Calculated results with some random noise added

[approximate HSE06] ZnGaInO4 (space group P2/m), Ga_Zn–V_In complex, ordered alloy (remark: Ga_Zn–v_In(+2) can rearrange into a lower defect; the host may rearrange around Ga_Zn–v_In(+2); a lower state of Ga_Zn–v_In(+2) may be missing; Ga_Zn–v_In can rearrange into a lower defect; the host may rearrange around v_In(0)): binding energy (> 0 is attractive) for Fermi energy at the valence band edge = 0.25 eV
[approximate HSE06] wurtzite GaN (space group P63mc), Al on Ga's site next to interstitial N: (3+/2+) thermodynamic transition level above the valence band edge = 0.39 eV
[approximate HSE06] cubic Y2O3 (space group Ia-3), Zr on Y's site next to Zr on Y's site: binding energy (> 0 is attractive) for Zr_Y′ + Zr_Y× ⇌ (Zr_Y–Zr_Y)′ = 0.58 eV
[approximate HSE06] alpha-Al2O3, Ge_Al–Ge_Al complex: binding energy (> 0 is attractive) for Ge_Al• + Ge_Al• ⇌ (Ge_Al–Ge_Al)•• = -0.97 eV
[approximate HSE06] zinc-blende GaAs (space group F-43m), Se_As–Se_As complex: binding energy (> 0 is attractive) for Se_As• + Se_As• ⇌ (Se_As–Se_As)•• = 0.12 eV
[approximate HSE06] 2H-AlN, Mg_Al–Zr_Al complex: binding energy (> 0 is attractive) for neutral defects = 4.39 eV
[approximate HSE06] c-Si, In_Si–Pt_Si complex: binding energy (> 0 is attractive) for Fermi energy at the conduction band edge = 0.63 eV
[approximate HSE06] cubic In2O3, N_O: (0/-) thermodynamic transition level above the valence band edge = 1.87 eV
[approximate r2SCAN] monoclinic ZrO2, migration of the Sb interstitial, q = +5 (remark: r2SCAN's barrier changed by -0.31 eV from the smaller supercell to the larger, so it may not be converged in the cell's size): [1 0 1] migration barrier = 2.13 eV
[approximate r2SCAN] rutile SnO2, migration of the W interstitial, q = +6 (remark: r2SCAN's barrier changed by -0.32 eV from the smaller supercell to the larger, so it may not be converged in the cell's size; In r2SCAN another form that isn't compact lies up to 0.2 eV below the one that the barrier counts from; The lowest form's or the saddle's largest moves, in the smaller cell and then in HSE06, add up to over 0.8 Å, so HSE06's value is less sure): migration energy barrier Em parallel to the (0 0 1) plane = 1.41 eV
[approximate r2SCAN] wurtzite ZnO, migration of the Ni interstitial, q = +2, unpaired electrons: 2: migration energy barrier Em parallel to the (0 0 1) plane = 1.32 eV
[approximate HSE06] h-BN, V_B–V_N complex (remark: the host may rearrange around v_B–v_N(+1)): (+/0) thermodynamic transition level above the valence band edge = 0.64 eV
[approximate HSE06] monoclinic HfO2, Nb_Hf–S_O complex (remark: a level of Nb_Hf–S_O may be missing): (5+/3+) thermodynamic transition level below the conduction band edge = 4.49 eV
[approximate HSE06] bulk 2H-WSe2, Se-vacancy-assisted migration of Se-site Cl, q = +1: migration energy barrier Em parallel to the (0 0 1) plane = 3.66 eV
[approximate HSE06] MgO (space group Fm-3m), B on Mg's site next to interstitial H (remark: some electrons of B_Mg(-2) may be the host's own): binding energy (> 0 is attractive) for Fermi energy at the conduction band edge = 2.9 eV
[approximate HSE06] β-Si3N4, Mg_Si–V_N complex: (-/2-) thermodynamic transition level above the valence band edge = 4.35 eV
[approximate HSE06] rhombohedral AlLaO3 (space group R-3c), Sr_La–V_Al complex (remark: the host may rearrange around Sr_La–v_Al(0)): binding energy (> 0 is attractive) for neutral defects = 1.46 eV
[approximate HSE06] molybdenite (MoS2) (space group P63/mmc), Cl_S–Cl_S complex (remark: Cl_S–Cl_S(+2) has its parts in two layers): binding energy (> 0 is attractive) for Cl_S• + Cl_S• ⇌ (Cl_S–Cl_S)•• = -0.26 eV
[approximate r2SCAN] anatase TiO2, O-vacancy-assisted migration of O-site C, q = 0: [0 1 0] migration barrier = 2.18 eV
[approximate r2SCAN] tetragonal SnO, migration of the Mo interstitial, q = +2, unpaired electrons: 2 (remark: The search reached its limit of time before it had tried every likely hop, so a lower path is likelier than usual): migration energy barrier Em parallel to the (0 0 1) plane = 1.5 eV
[approximate HSE06] alpha-quartz SiO2 (space group P3221), Sn on Si's site next to interstitial H: binding energy (> 0 is attractive) for Fermi energy at the conduction band edge = 0.64 eV
[approximate r2SCAN] garnet Al5Y3O12, migration of the S interstitial, q = -2 (remark: r2SCAN's barrier changed by +0.52 eV from the smaller supercell to the larger, so it may not be converged in the cell's size; In r2SCAN a form with the displaced host atom further from the guest, or the host further rearranged, lies up to 0.4 eV below the lowest compact form): [1 -1 -1] migration barrier = 2.44 eV
[approximate HSE06] zinc-blende SiC, N_C–V_C complex: binding energy (> 0 is attractive) for N_C• + V_C•• ⇌ (N_C–V_C)••• = -1.19 eV
[approximate HSE06] beta-Ga2O3, Ca_Ga–Cl_O complex: binding energy (> 0 is attractive) for Ca_Ga× + Cl_O• ⇌ (Ca_Ga–Cl_O)• = -0.22 eV
[approximate r2SCAN] zinc-blende CdTe, migration of the Au interstitial, q = +1: three-dimensional migration energy = 0.08 eV
[approximate HSE06] alpha-quartz GeO2 (space group P3121), Al_Ge–Si_Ge complex: binding energy (> 0 is attractive) for Al_Ge• + Si_Ge× ⇌ (Al_Ge–Si_Ge)• = 0.31 eV
[approximate HSE06] orthorhombic Si2N2O, migration of the Ge interstitial, q = 0: [0 0 1] migration barrier = 1.21 eV
[approximate r2SCAN] zinc-blende InP, migration of the Pt interstitial, q = 0: three-dimensional migration energy = 1.01 eV
[approximate HSE06] ZrHfO4 (space group Pc), Ga_Hf–V_O complex, ordered alloy: binding energy (> 0 is attractive) for Ga_Hf′ + V_O× ⇌ (Ga_Hf–V_O)′ = 0.99 eV